# Surrogate-model predictions for real and hypothetical materials (not simulated directly)

| Crystal | Space group | Theory | Elastic constant (C12) [GPa] |
|---|---|---|---|
| LaCoB4Mo7Ru | P-3m1 | ML-r²SCAN | 156 |
| rhombohedral Cr2Ti2NF15 | R3m, no. 160 | ML-r²SCAN+rVV10 | 11 |
| orthorhombic Zn2Pt5Ge | Pbam, no. 55 | ML-r²SCAN | 177 |
| tetragonal Bi2La4Sb | I-42d, no. 122 | ML-r²SCAN | 29 |
| SbZr3S8 | R-3m | ML-r²SCAN+rVV10 | 30 |
| tetragonal YZnO4 | I41md, no. 109 | ML-r²SCAN+U | 67 |
| Mg2CdSb2 | Ibam | ML-r²SCAN | 32 |
| cubic Ni12FeU4 | Im-3m, no. 229 | ML-r²SCAN | 137 |
| hexagonal GaCo4Pd | P-6m2, no. 187 | ML-r²SCAN | 150 |
| monoclinic CsCO2Ti5 | C2/c, no. 15 | ML-r²SCAN | 44 |
| tetragonal ZnRuCo2C | P4/mmm, no. 123 | ML-r²SCAN | 122 |
| triclinic TlAsSe3S | P1, no. 1 | ML-r²SCAN+rVV10 | 11 |
| trigonal Sn2TiSc8Te3Se4S3 | P-3m1, no. 164 | ML-r²SCAN | 37 |
| Nb3WSe2O6 | Imm2 | ML-r²SCAN+rVV10 | 63 |
| tetragonal Rh4CoTa5 | P4/mmm, no. 123 | ML-r²SCAN | 153 |
| Pm2Ti2O7 | Fd-3m | ML-r²SCAN | 130 |